Surrogate-model predictions

Within surrogate HSE06, a complex of a single In vacancy and Cl on the O sublattice at nearest-neighbour separation in bixbyite In2O3 (Ia-3) (remark: shallow levels aren't counted) is found to have a 0/-2 level below the conduction band minimum of 0.81 eV.
Within ML-HSE06, an extra H atom between lattice sites and Br on the Te sublattice on neighbouring sites in zinc-blende CdTe (F-43m) is found to have a neutral complex dissociation energy of 1.22 eV.
Within ML-r2SCAN, Br interstitial in the +3 charge state in wurtzite ZnO is found to have a long-range migration barrier of 0.94 eV.
The La_In-Mo_In complex in zinc-blende InP (F-43m) was studied in ML-estimated HSE06, where its binding energy for all-neutral constituents equals 0.15 eV.
Zn on Mo's site next to interstitial Ni in bulk 2H-MoS2 was studied in surrogate HSE06, where its binding energy with the Fermi level at mid-gap equals 1.34 eV.
Fe at an interstitial site and a single Hf vacancy side by side in ferroelectric orthorhombic HfO2 was studied in ML-HSE06, where its fixed-charge binding energy (q = 0) equals 4.46 eV.
Within surrogate HSE06, Bi on Si's site next to interstitial H in 4H-SiC (remark: shallow levels aren't counted) is found to have a 0/-2 charge-state transition energy above the VBM of 2.97 eV.
The Ti monovacancy in the first coordination shell of one Ca atom in place of a host Ti atom in rutile TiO2 was studied in estimated HSE06, where its binding energy in the neutral charge state equals 0.99 eV.